A fitted model's guesses for possibly hypothetical materials (not simulated directly):

We ran ML-r2SCAN+rVV10 with HSE06 band edges on cubic Li3Sb(110) covered by fcc Au(111) (remark: this method failed a lab check) and found that its electron barrier is 0.7 eV.
When rhombohedral potassium tantalum fluoride KTaF6 (R-3) is calculated with ML-r2SCAN+U and HSE06, the static permittivity is 5.8.